Estimated by a model fitted to DFT

When a cubic SrTl (111)/monoclinic ScTaO4 (110) junction is calculated with estimated r2SCAN+rVV10 (remark: this method failed a lab check: work of separation), the ideal work of separation (W_sep) is 1.33 J/m2.

When a cubic HfN (100)/bcc Ta (110) junction is calculated with estimated r2SCAN+rVV10, the ideal work of separation (W_sep) is 3.01 J/m2.